Estimates, from a fitted model

Columns: ML-estimated transverse sound velocity [km·s⁻¹]; ML-estimated heat of formation [eV atom⁻¹]; ML-estimated mean atomic volume [Å³ per atom]; ML-estimated volume modulus [GPa]; ML-estimated rigidity modulus [gigapascals]
ZnTiCo2Sb2 2.74 -0.39 17.3 115 56
Ba3Hf2Eu2GeO11 2.96 -3.4 15.3 122 64
InMo2 2.97 0.11 17.2 177 90
CrPS6Tm2 2.54 -1.4 21 59 30
Ba2SiSe2Te2 [P2_1/m] 1.67 -1.5 33 28.9 14
BaFe2Sb1.2P0.8 2.52 -0.61 22 66 40
Rh0.67Ru0.33 3.67 0.00 13.6 284 160
TiZnSb2Pd2 2.22 -0.60 19.4 100 38
NaRh2F7 2.27 -2.1 12.3 57 26
Zr3SiC2 4.55 -1.0 14.8 174 120
Rb2AgAs 1.36 -0.41 33 18.7 8
europium tribromide (EuBr3) 1.45 -2.0 30 23.8 11
MgS0.0984O1.8696 4.85 -2.3 10.4 131 70
Rb3AlP2 1.77 -0.64 33 20.4 9
Eu2BeAs2 2.43 -1.1 24 55 37
Fe2Br 1.77 -0.31 17.8 40.1 18